A fitted model's guesses for known or invented materials (not first-principles results).

Calculations on interstitial H in HfO2 (Pbca) (in the growth that favours it most) with ML-r2SCAN with HSE06 band edges (remark: further charges may be stable) yield a defect formation energy at mid-gap of 1.13 eV.

Calculations on an As-for-S substitution (As_S) in LaPS (Pnma, #62) (in the growth that favours it most) with ML-r2SCAN with HSE06 band edges (remark: further charges may be stable) yield a defect formation energy at mid-gap of 1.15 eV.